These calculated values have been blurred a little, so none is exact

{"formula": "wurtzite AlN", "case": "B substituting for Al directly beside Ca at a site normally held by Al", "xc": "approximate HSE06", "stabilization energy of the pair in B_Al(0) + Ca_Al(-1) → B_Al–Ca_Al(-1) [eV]": 0.48}